Predictions of a model fitted to DFT for real and hypothetical materials (not first-principles results):

crystal	method	remark	result
ZnSe0.375Te0.625/In0.0625Al0.9375As on GaAs(001)	ML-HSE06 + SOC	this method failed a lab check	VBM of ZnSe0.375Te0.625 relative to In0.0625Al0.9375As 0.4 eV
junction between In0.125Ga0.875As0.8125P0.1875 and InGaAs (In fraction 0.5) on a (001) GaAs substrate	ML-HSE06 + SOC	this method failed a lab check	VBM of In0.125Ga0.875As0.8125P0.1875 relative to In0.5Ga0.5As -0.2 eV
InSb/In0.8125Al0.1875Sb on In0.8125Ga0.1875Sb(001)	ML-HSE06 + SOC	this method failed a lab check	VBM of InSb relative to In0.8125Al0.1875Sb 0.1 eV
In0.375Ga0.625As0.875Sb0.125/In0.375Al0.5625Ga0.0625As on InP(001)	ML-HSE06 + SOC	this method failed a lab check	VBM of In0.375Ga0.625As0.875Sb0.125 relative to In0.375Al0.5625Ga0.0625As 0.4 eV
junction between AlAsP (P fraction 0.125) and In0.0625Ga0.9375As0.8125P0.1875 on a (110) GaP substrate	ML-HSE06 + SOC	this method failed a lab check	VBM of AlAs0.875P0.125 relative to In0.0625Ga0.9375As0.8125P0.1875 -0.6 eV
junction between MgSTe (Te fraction 0.9375) and ZnMgTe (Zn fraction 0.9375) on a (001) CdTe substrate	ML-HSE06 + SOC	this method failed a lab check	VBM of MgS0.0625Te0.9375 relative to Zn0.9375Mg0.0625Te -0.8 eV
junction between In0.1875Al0.8125As0.5P0.5 and In0.6875Al0.125Ga0.1875As0.1875P0.8125 on a (110) Al0.5625Ga0.4375As substrate	ML-HSE06 + SOC	this method failed a lab check	VBM of In0.1875Al0.8125As0.5P0.5 relative to In0.6875Al0.125Ga0.1875As0.1875P0.8125 -0.3 eV
junction between AlGaAs (Al fraction 0.9375) and Al0.5625Ga0.4375As0.6875Sb0.3125 on a (110) GaAs substrate	ML-HSE06 + SOC	this method failed a lab check	VBM of Al0.9375Ga0.0625As relative to Al0.5625Ga0.4375As0.6875Sb0.3125 -0.8 eV